Estimates, from a fitted model

# ML-estimated indentation hardness [GPa]; ML-estimated thermal conductivity κ [W/(cm K)]; ML-estimated bulk modulus B [GPa]; ML-estimated rigidity modulus [GPa]
Zn2.66Rh5B1.95Si0.05 (P4/mbm), 8, 0.463, 217, 86
GaTa4C3, 5.9, 0.211, 258, 139
CuEuNdTe3, 1.7, 0.0114, 38.6, 21.0
Mg5Y5Al2.4Si6Mn9.6Fe4, 6.8, 0.0270, 96, 63
Ru0.75S1.9Cl0.25, 10, 0.071, 107, 69
LaO2, 6.3, 0.060, 146, 61
Ru2ErGe2, 4.8, 0.187, 137, 58
Cd2Rh, 3.1, 0.474, 92, 35.2
IrCr2B2 (Cmmm), 14, 0.113, 280, 142
V2.75Fe1.25 (Pm-3n), 8, 0.281, 203, 94
Rh2Pd4SnSc2 (Fm-3m), 4.3, 0.189, 161, 54
AuLi3I2, 0.68, 0.0174, 23.1, 12.0
Fe0.97Sb1.99Bi0.008As0.012O4, 2.6, 0.0230, 47.9, 19.9
Ag4Fe2S9Rh4Se, 2.2, 0.0158, 84, 26.8
Fe2GaC, 6.5, 0.133, 182, 85
Na9Si4, 1.7, 0.0245, 23.0, 12.3
TeO2.92Se0.08, 6.7, 0.055, 63, 49.0
Ta0.91V0.09C, 34, 0.296, 344, 220
ZnTmB5O10, 13, 0.059, 184, 93
Mo12Sm, 5.9, 0.386, 230, 91
Cu2SnCs2Se4, 1.6, 0.0064, 22.9, 13.0
Zr3SiC2, 5.5, 0.278, 174, 123
BiAsSe, 1.1, 0.0085, 52, 24.0
ZrCo3, 5.4, 0.244, 165, 54
GaZn2NbGe2O10, 6.8, 0.0205, 111, 43.3
ZrTiTaVHfC5, 28, 0.148, 248, 181
Rh0.978Ru0.0252Pd0.0008Pt0.006Ni0.006As (Pnma), 7.1, 0.065, 169, 69
W3Cl2, 4.0, 0.092, 71, 34.8
Re2O, 13, 0.289, 340, 151
Pt6Nd6SrBa4O26, 7.2, 0.0193, 134, 53
Co3O, 4.7, 0.136, 174, 61
Hf0.6Nb0.4B2, 19, 0.92, 263, 239